Crystal  Space group  Theory  High-frequency dielectric constant
Ag2Ac2RbF11  P-1, triclinic  ML-DFT (r2SCAN)  2.65